Surrogate-model predictions

At the ML-estimated HSE06 level, Ti on Mg's site next to Y on Mg's site in MgO (space group Fm-3m) shows a binding energy (positive if they attract) (Ti_Mg(0) + Y_Mg(0) → Ti_Mg–Y_Mg(0)) of 0.48 eV.

According to surrogate HSE06, As on O's site next to Be on Zn's site in wurtzite ZnO (space group P63mc) (remark: shallow levels aren't counted) has a transition level above valence band (+3/+2) of 0.51 eV.

According to surrogate HSE06, P_{O}-Sb_{Ge} in rutile germanium dioxide has a binding energy (positive if they attract) (P_O(+5) + Sb_Ge(+1) → P_O–Sb_Ge(+6)) of -1.31 eV.

At the ML-estimated HSE06 level, B_{Ga}-Cl_{O} in beta-gallium oxide (space group C2/m, no. 12) shows a binding energy (positive if they attract) (B_Ga(0) + Cl_O(+1) → B_Ga–Cl_O(+1)) of 0.84 eV.